- NbRh3 deposited on Si(111), with Se segregation: ML-r2SCAN with HSE06 band edges (remark: this method failed a lab check) n-type barrier height 0.54 eV
- NiGaZr6 (100) [Pmna]: ML-DFT-r2SCAN WF 3.60 eV
- CsAgN2O6 [C2/m]: ML-DFT-r2SCAN static relative permittivity 6.7
- In0.5625Al0.4375As0.875P0.125/AlAs0.5625Sb0.4375, pseudomorphic on In0.4375Ga0.5625P(001): ML-HSE06+SOC (remark: this method failed a lab check) VBM of In0.5625Al0.4375As0.875P0.125 relative to AlAs0.5625Sb0.4375 -0.29 eV
- CsRb3Lu4O8 [R-3m], Rb vacancy, in the growth that favours it most: ML-r2SCAN with HSE06 band edges (remark: further charges may be stable) midgap formation energy -0.49 eV
- β-AlGaO3/β-Al0.75Ga1.25O3 on β-Al0.25In0.25Ga1.5O3(010): an ML model of a dielectric-dependent hybrid+SOC (remark: this method failed a lab check) VBM of β-AlGaO3 relative to β-Al0.75Ga1.25O3 -0.03 eV
- Ba0.5Ca0.5SnO3/KTa0.75Sb0.25O3, pseudomorphic on SrHfO3(001): an ML model of a dielectric-dependent hybrid+SOC (remark: this method failed a lab check) VBM of Ba0.5Ca0.5SnO3 relative to KTa0.75Sb0.25O3 -0.38 eV
- Ca5Te4S [P3m1]: ML-r2SCAN+rVV10 (remark: without LO-TO splitting) ω_max(Γ) 276 cm-1
- Mg5O5H [Cm]: ML-DFT-r2SCAN electronic contribution to the dielectric constant from r2SCAN 2.96
- hexagonal LaBr3(10-11) covered by orthorhombic SrRuO3(010): ML-r2SCAN+rVV10 with HSE06 band edges (remark: this method failed a lab check) n-type barrier height 2.08 eV
- 1L WSSe (Se side down) supported on Au(110): ML-r2SCAN+rVV10 work of separation without relaxation 0.73 J/m2
- AlAs [F-43m], Mg substituting for Al (Mg_{Al}): ML-r2SCAN with HSE06 band edges (remark: further charges may be stable) acceptor ionization energy (0/−1) 0.14 eV